| Compound | Space group | Method | Remark | Result |
|---|---|---|---|---|
| CsAgTe(10-10) surface | No. 148 | ML-r2SCAN+rVV10 | - | surface formation energy 0.29 J/m² |
| interface of GaSb with InAlAs (In content 6.25%), pseudomorphic on AlP0.3125Sb0.6875(001) | - | ML-HSE06+SOC | this method failed a lab check | valence band step from the second layer to the first layer 1.13 eV |